Within ML-r2SCAN meta-GGA, a-Zn0.6Al0.26In0.14O1.2 (remark: a learned potential made the glass) is found to have an ε_s of 11.7.